ML-r²SCAN+rVV10 with HSE06 band edges predicts that a P4132 Ta3Al2C (110) contact to R-3c Al2O3 (01-12) (remark: this method failed a lab check) has an electron Schottky barrier of 3.45 eV.
ML-r²SCAN+rVV10 with HSE06 band edges predicts that a Pm-3m LaPb3 (100) contact to I-42m Cu2CdSnTe4 (001) (remark: this method failed a lab check) has an electron Schottky barrier of 0.15 eV.
ML-r²SCAN+rVV10 with HSE06 band edges predicts that a Cmcm HfGe2 (001) contact to P-4m2 HgCdTe2 (001) [zincblende (100)] (remark: this method failed a lab check) has an electron Schottky barrier of -0.19 eV.
ML-r²SCAN+rVV10 with HSE06 band edges gives Pm-3m HfRu(110) on P63/mmc GaSe(0001) (remark: this method failed a lab check) an electron Schottky barrier of 0.62 eV.
ML-r²SCAN+rVV10 with HSE06 band edges predicts that Fm-3m ScSe(100) on C2/m Lu2Si2O7(110) (remark: this method failed a lab check) has an electron Schottky barrier of 1.28 eV.
ML-r²SCAN+rVV10 with HSE06 band edges predicts that a C2/m Nb2Se (100) contact to C2/c SrSiO3 (10-1) (remark: this method failed a lab check) has an electron Schottky barrier of 1.58 eV.
ML-r²SCAN+rVV10 with HSE06 band edges predicts that a P63/mmc Ho (10-10) contact to P21/c As2S3 (010) (remark: this method failed a lab check; 4f levels left out) has an electron Schottky barrier of 1.38 eV.
ML-r²SCAN+rVV10 with HSE06 band edges gives an Im-3m Fe (110) contact to Fd-3m C (110), coincidence cell 3 (remark: this method failed a lab check) an electron Schottky barrier of 4.26 eV.
ML-r²SCAN+rVV10 with HSE06 band edges predicts that a Fm-3m NbC (100) contact to Cmc21 ZrGeTe4 (010) (remark: this method failed a lab check) has an electron Schottky barrier of 0.30 eV.
ML-r²SCAN+rVV10 with HSE06 band edges gives a Fm-3m CoSi2 (111) contact to Aem2 Bi2TeO5 (100) (remark: this method failed a lab check) an electron Schottky barrier of 0.72 eV.
ML-r²SCAN+rVV10 with HSE06 band edges predicts that Pm-3m MgAu(110) on Ia-3 Gd2O3(110) (remark: this method failed a lab check; 4f levels left out) has an electron Schottky barrier of 1.48 eV.
ML-r²SCAN+rVV10 with HSE06 band edges predicts that P63/mcm Hf5Ge3(10-10) on P63mc AlN(10-10) (remark: this method failed a lab check) has an electron Schottky barrier of 2.40 eV.
ML-r²SCAN+rVV10 with HSE06 band edges predicts that a Fm-3m Th (100) contact to P42/nmc Zn3P2 (001) (remark: this method failed a lab check) has an electron Schottky barrier of 0.69 eV.
ML-r²SCAN+rVV10 with HSE06 band edges predicts that a P21/c MoO2 (10-1) contact to R-3m RbLaS2 (10-14), coincidence cell 2 (remark: this method failed a lab check) has an electron Schottky barrier of 2.33 eV.
ML-r²SCAN+rVV10 with HSE06 band edges predicts that P63/mcm Ti5Si3(10-10) on Fm-3m KF(100) (remark: this method failed a lab check) has an electron Schottky barrier of 0.58 eV.
ML-r²SCAN+rVV10 with HSE06 band edges gives a Cmcm ZrSi2 (010) contact to P-3m1 SnSe2 (0001) (remark: this method failed a lab check) an electron Schottky barrier of 0.15 eV.
ML-r²SCAN+rVV10 with HSE06 band edges gives a P42/mnm RuO2 (100) contact to Pmna PdP2O6 (010) (remark: this method failed a lab check) an electron Schottky barrier of 2.08 eV.
ML-r²SCAN+rVV10 with HSE06 band edges predicts that a R3m NiS (02-21) contact to Pnnm FeP2 (101) (remark: this method failed a lab check) has an electron Schottky barrier of 0.75 eV.
ML-r²SCAN+rVV10 with HSE06 band edges gives an Immm Nb3B4 (001) contact to Pna21 ZnCl2 (110) (remark: this method failed a lab check) an electron Schottky barrier of 1.35 eV.
ML-r²SCAN+rVV10 with HSE06 band edges gives a P63/mmc PtSb (10-11) contact to P42/nmc ZrO2 (001), coincidence cell 3 (remark: this method failed a lab check) an electron Schottky barrier of 1.59 eV.
ML-r²SCAN+rVV10 with HSE06 band edges predicts that an I4/mcm Mo2B (001) contact to Pa-3 MgSe2 (100) (remark: this method failed a lab check) has an electron Schottky barrier of 1.53 eV.
ML-r²SCAN+rVV10 with HSE06 band edges gives an I41/amd Sn (100) contact to Fm-3m AgBr (100) (remark: this method failed a lab check) an electron Schottky barrier of 1.01 eV.
ML-r²SCAN+rVV10 with HSE06 band edges predicts that a Fm-3m Al (100) contact to Ima2 Ba2In2O5 (100) (remark: this method failed a lab check) has an electron Schottky barrier of 0.07 eV.
ML-r²SCAN+rVV10 with HSE06 band edges predicts that a R-3m LiPb (01-12) contact to P2/c YTaO4 (001), coincidence cell 2 (remark: this method failed a lab check) has an electron Schottky barrier of 0.61 eV.
ML-r²SCAN+rVV10 with HSE06 band edges predicts that a P6/mmm VB2 (10-11) contact to P-3m1 CaMg2Sb2 (0001) (remark: this method failed a lab check) has an electron Schottky barrier of 0.64 eV.
ML-r²SCAN+rVV10 with HSE06 band edges predicts that an Im-3m Ta (110) contact to R-3m GeSb2Te4 (0001) (remark: this method failed a lab check) has an electron Schottky barrier of -0.04 eV.
ML-r²SCAN+rVV10 with HSE06 band edges gives a Pm-3n Mo3Ge (100) contact to P63/mmc InGaO3 (10-10) (remark: this method failed a lab check) an electron Schottky barrier of 0.17 eV.
ML-r²SCAN+rVV10 with HSE06 band edges gives a Pm-3m RuAl (100) contact to Pnma LaAsTe (001) (remark: this method failed a lab check) an electron Schottky barrier of 0.02 eV.
ML-r²SCAN+rVV10 with HSE06 band edges gives a P6/mmm YCu5 (0001) contact to P63/mmc MoTe2 (0001) (remark: this method failed a lab check) an electron Schottky barrier of 0.34 eV.
ML-r²SCAN+rVV10 with HSE06 band edges gives Im-3m Fe(110) on P-3m1 BaMg2Sb2(0001), fit 2 (remark: this method failed a lab check) an electron Schottky barrier of 0.19 eV.
ML-r²SCAN+rVV10 with HSE06 band edges gives a Fm-3m ErAs (100) contact to Pmn21 Cu2CdGeS4 (010) (remark: this method failed a lab check; 4f levels left out) an electron Schottky barrier of 0.42 eV.
ML-r²SCAN+rVV10 with HSE06 band edges gives a P4/mmm MnPt (110) contact to R3m BaTiO3 (11-20) (remark: this method failed a lab check) an electron Schottky barrier of 0.34 eV.